A neutral Se monovacancy (V_{Se}) in Ag2SeO4 (Fddd, no. 70) (Se-rich limit) was studied in ML-r2SCAN, where its defect formation energy equals 5.75 eV.

A neutral O monovacancy (V_{O}) in NiBaO2 (P4/nmm, no. 129) (O-rich limit) was studied in ML-r2SCAN, where its defect formation energy equals 3.75 eV.

Within ML-r2SCAN+rVV10, a neutral Zn vacancy in Cu2ZnSiS4 (C2/m) (Zn-rich) is found to have a defect formation energy of 1.88 eV.

A neutral Ni monovacancy (V_{Ni}) in NiGe3 (P6_222, no. 180) (Ni-rich limit) was studied in ML-r2SCAN, where its defect formation energy equals 1.43 eV.

Within ML-r2SCAN, a neutral N monovacancy (V_{N}) in EuS2C2N2 (C2/c, no. 15) (N-rich limit) is found to have a defect formation energy of 2.63 eV.

Within ML-r2SCAN, a neutral Ga monovacancy (V_{Ga}) in GaIrSr2 (R3m, no. 160) (Ga-rich limit) is found to have a defect formation energy of 1.82 eV.

Within ML-r2SCAN, a neutral Zn vacancy in Zn2(SbO4)(OH) (P-1) (Zn-rich) is found to have a defect formation energy of 5.95 eV.

A neutral Pd monovacancy (V_{Pd}) in Zn2PdMg8 (C2/m, no. 12) (Pd-rich limit) was studied in ML-r2SCAN, where its defect formation energy equals 2.49 eV.

Within ML-r2SCAN, a neutral N monovacancy (V_{N}) in Nb3LaBa3Ge6N16 (Pna2_1, no. 33) (N-rich limit) is found to have a defect formation energy of 1.96 eV.

A neutral Zn monovacancy (V_{Zn}) in Ga2ZnCu2S5 (Cm, no. 8) (Zn-rich limit) was studied in ML-r2SCAN, where its defect formation energy equals 1.63 eV.

Within ML-r2SCAN, a neutral O monovacancy (V_{O}) in Ce2SbON (I-4m2, no. 119) (O-rich limit) is found to have a defect formation energy of 5.81 eV.

A neutral Y monovacancy (V_{Y}) in Ag4Mg2Y (I4/mmm, no. 139) (Y-rich limit) was studied in ML-r2SCAN, where its defect formation energy equals 2.50 eV.

A neutral Te vacancy in Bi4NiTe3 (R3m) (Te-rich) was studied in ML-r2SCAN+rVV10, where its defect formation energy equals 1.56 eV.

A neutral Zn monovacancy (V_{Zn}) in ZnAuNb (I4mm, no. 107) (Zn-rich limit) was studied in ML-r2SCAN, where its defect formation energy equals 1.41 eV.

Within ML-r2SCAN, a neutral Ta monovacancy (V_{Ta}) in InTa (P4/nmm, no. 129) (Ta-rich limit) is found to have a defect formation energy of 1.50 eV.

Within ML-r2SCAN, a neutral O monovacancy (V_{O}) in MoK2O4 (Pnma, no. 62) (O-rich limit) is found to have a defect formation energy of 4.97 eV.

A neutral Tm monovacancy (V_{Tm}) in TmB2C2 (P4/mbm, no. 127) (Tm-rich limit) was studied in ML-r2SCAN, where its defect formation energy equals 3.15 eV.

Within ML-r2SCAN, a neutral Rh monovacancy (V_{Rh}) in Zn3Rh2Mg2 (C2/m, no. 12) (Rh-rich limit) is found to have a defect formation energy of 1.43 eV.

A neutral S monovacancy (V_{S}) in CoPb15S48 (Cm, no. 8) (S-rich limit) was studied in ML-r2SCAN+rVV10, where its defect formation energy equals -0.10 eV.

Within ML-r2SCAN+rVV10, a neutral Lu monovacancy (V_{Lu}) in LuY3N (Pm-3m, no. 221) (Lu-rich limit) is found to have a defect formation energy of 2.29 eV.

A neutral Pr monovacancy (V_{Pr}) in Ti6Pr2Ge3 (P-62m, no. 189) (Pr-rich limit) was studied in ML-r2SCAN, where its defect formation energy equals 3.14 eV.

A neutral Sn monovacancy (V_{Sn}) in Sn2ThO4 (I4/mmm, no. 139) (Sn-rich limit) was studied in ML-r2SCAN, where its defect formation energy equals 2.01 eV.

A neutral Ag monovacancy (V_{Ag}) in SnZnAg2Te2Se2 (P-6m2, no. 187) (Ag-rich limit) was studied in ML-r2SCAN+rVV10, where its defect formation energy equals 0.19 eV.

Within ML-r2SCAN, a neutral C monovacancy (V_{C}) in rhombohedral B13C2 (C-rich limit) is found to have a defect formation energy of 1.40 eV.

A neutral O vacancy in Er2Ti2O7 (Fd-3m) (O-rich) was studied in ML-r2SCAN, where its defect formation energy equals 5.46 eV.

A neutral Mg monovacancy (V_{Mg}) in ordered Mg0.125Zn0.875Se (F-43m, no. 216) (Mg-rich limit) was studied in ML-r2SCAN, where its defect formation energy equals 5.05 eV.

A neutral O monovacancy (V_{O}) in C29H33BNO2P (P1, no. 1) (O-rich limit) was studied in ML-r2SCAN, where its defect formation energy equals 3.36 eV.

A neutral Si monovacancy (V_{Si}) in Nb5Si3 (I4/mcm, no. 140) (Si-rich limit) was studied in ML-r2SCAN, where its defect formation energy equals 3.40 eV.

Within ML-r2SCAN+rVV10, a neutral B monovacancy (V_{B}) in La3B4As4 (Immm, no. 71) (B-rich limit) is found to have a defect formation energy of 0.49 eV.

A neutral Si vacancy in TiSi (Fm-3m) (Si-rich) was studied in ML-r2SCAN, where its defect formation energy equals 1.57 eV.

A neutral Pd monovacancy (v_{Pd}) in PdCoV2 (P4/mmm, no. 123) (Pd-rich limit) was studied in ML-r2SCAN, where its defect formation energy equals 2.53 eV.

A neutral Ga monovacancy (V_{Ga}) in Ga2Mg4N (I4_1/amd, no. 141) (Ga-rich limit) was studied in ML-r2SCAN, where its defect formation energy equals 1.60 eV.